Estimates, from a fitted model

Columns: ML-estimated direct bandgap [eV]; ML-estimated compression modulus [GPa]
Ag3As4LaO10 3.63, 45.7
ordered GeSe0.25S0.75 1.47, 38.3
Al3EuNdS7 2.43, 57
HNZr (space group R-3m) 2.70, 152
CoP3Sn3 0.65, 80
O4PbZn2 1.73, 155
BiCuHgSe3 (space group Cm) 0.71, 40.9
AgNdS2 2.43, 66
LaLiSe4Si 2.62, 38.1
SiTe3Ti 0.92, 34.5
Cd2Si 1.10, 63
Cs2AgBiBr4.5I1.5 2.41, 21.8
LaSN3 3.58, 66
GdRh3S6 1.09, 117
O7Pb2Te2 3.44, 79
AgBiO2 2.57, 63
AgIrS3Y 1.42, 84
RbS3TmV 1.95, 43.7
CsS4SbZn 3.05, 17.8
Se3Y2 2.12, 55
MgSb2 1.25, 34.5
CuFeS3Sr 1.15, 53
CaEu2MoO7 2.09, 117
O4SbSm 4.65, 157